Machine-learning estimates, not calculations

## sodium bismuthate (0001) deposited on rubidium oxide (111)
ML-predicted r²SCAN+rVV10 results
work of separation: 0.78 J/m²

## molybdenum (110) deposited on rubidium chloride (110)
ML-predicted r²SCAN+rVV10 results
remark: this method failed a lab check: work of separation
work of separation: 0.47 J/m²

## platinum (100) deposited on palladium (111)
ML-predicted r²SCAN+rVV10 results
work of separation: 3.86 J/m²

## ZnO2H2 (001) deposited on boron (01-12)
ML-predicted r²SCAN+rVV10 results
work of separation: 2.47 J/m²

## Cu2HgSiTe4 (001) deposited on cubic cadmium sulfide (100)
ML-predicted r²SCAN+rVV10 results
work of separation: 1.2 J/m²

## terbium monotelluride (100) deposited on cubic lanthanum (111)
ML-predicted r²SCAN+rVV10 results
work of separation: 1.33 J/m²

## aluminum diboride (10-11) deposited on hexagonal niobium nitride (10-12)
ML-predicted r²SCAN+rVV10 results
work of separation: 3.49 J/m²

## cobalt digermanide (110) deposited on AgScO2 (11-20)
ML-predicted r²SCAN+rVV10 results
remark: this method failed a lab check: work of separation
work of separation: 1.21 J/m²

## AuZn (110) deposited on calcium cyanamide (01-12)
ML-predicted r²SCAN+rVV10 results
remark: this method failed a lab check: work of separation
work of separation: 0.69 J/m²

## P63/mmc MnSb(10-10) on Ia-3 Mg3P2(110)
ML-predicted r²SCAN+rVV10 results
remark: this method failed a lab check: work of separation
work of separation: 1.28 J/m²

## cubic copper(I) iodide (110) deposited on zinc aluminate (110)
ML-predicted r²SCAN+rVV10 results
work of separation: 0.73 J/m²

## pentatungsten trisilicide (101) covered by nickel monoaluminide (110)
ML-predicted r²SCAN+rVV10 results
remark: this method has passed no lab check, and failed one on pairs that react
work of separation: 3.45 J/m²